Properties predicted by machine learning for materials that may not exist (not first-principles results)

Q: What does ML-r²SCAN+rVV10 give for cubic AlP(110)/orthorhombic FeP2(101) (remark: this method failed a lab check)?
A: The W_sep is 1.72 J/m².

Q: What does ML-r2SCAN give for the a-ZrO2/crystalline WZrN2 interface (remark: a learned potential made the glass; this method failed a lab check)?
A: The effective workfunction Φ_eff is 4.16 eV.